{"compound": "tetragonal Y5MgCo4", "space_group": "P4/mmm, No. 123", "method": "ML-r2SCAN", "single-crystal elastic constant C44 [GPa]": 38.8}